Surrogate-model predictions

{"compound": "CdCl2(0001) [R-3m] with a CaSb2O6(11-20) [P-31m] overlayer", "method": "estimated r²SCAN+rVV10", "work of separation [J/m^2]": 0.24}
{"compound": "SrGa4(101) [I4/mmm] with a Fe(111) [Im-3m] overlayer", "method": "estimated r²SCAN+rVV10", "work of separation [J/m^2]": 2.97}
{"compound": "CdSe(10-10) [P6_3mc] with an Os(10-10) [P6_3/mmc] overlayer", "method": "estimated r²SCAN+rVV10", "remark": "this method failed a lab check: work of separation", "work of separation [J/m^2]": 1.81}
{"compound": "Pm-3m YPt3(100) on Pm-3m CuAu3(111)", "method": "estimated r²SCAN+rVV10", "work of separation [J/m^2]": 3}
{"compound": "V(111) [Im-3m] with a Cu(111) [Fm-3m] overlayer", "method": "estimated r²SCAN+rVV10", "work of separation [J/m^2]": 3.83}
{"compound": "P4/mmm FePt(100) on P63/mmc Ti2InN(10-10)", "method": "estimated r²SCAN+rVV10", "work of separation [J/m^2]": 2.88}
{"compound": "Co(111) [Fm-3m] with a Ga(100) [Cmce] overlayer", "method": "estimated r²SCAN+rVV10", "work of separation [J/m^2]": 3.35}
{"compound": "Pm-3m TiIr3(111) on Pm-3m LaZn(110)", "method": "estimated r²SCAN+rVV10", "work of separation [J/m^2]": 3.53}
{"compound": "BAs(111)B [F-43m] with a Ru(0001) [P6_3/mmc] overlayer", "method": "estimated r²SCAN+rVV10", "remark": "this method failed a lab check: work of separation", "work of separation [J/m^2]": 3.27}
{"compound": "MgSiN2(100) [Pna2_1] with a LiPd(0001) [P-6m2] overlayer", "method": "estimated r²SCAN+rVV10", "remark": "this method failed a lab check: work of separation", "work of separation [J/m^2]": 1.96}
{"compound": "Pt(001) on GaN(11−20) (wurtzite structure)", "method": "estimated r²SCAN+rVV10", "remark": "this method failed its lab check", "work of separation [J/m^2]": 2.56}
{"compound": "LaAsTe(001) [Pnma] with an IrGe4(10-10) [P3_121] overlayer", "method": "estimated r²SCAN+rVV10", "remark": "this method failed a lab check: work of separation", "work of separation [J/m^2]": 1.25}
{"compound": "4H SiC(0001)B with a MoS2(0001) [P6_3/mmc] overlayer", "method": "estimated r²SCAN+rVV10", "work of separation [J/m^2]": 0.71}
{"compound": "PbO(100) [Pbcm] with a Li3Sb(111) [Fm-3m] overlayer", "method": "estimated r²SCAN+rVV10", "work of separation [J/m^2]": 0.36}
{"compound": "P42/mnm RuO2(100) on Immm V3B4(110)", "method": "estimated r²SCAN+rVV10", "work of separation [J/m^2]": 3.6}
{"compound": "Nb2C(100) [Pnma] with a Cu3Al(100) [Pmmn] overlayer", "method": "estimated r²SCAN+rVV10", "work of separation [J/m^2]": 3.21}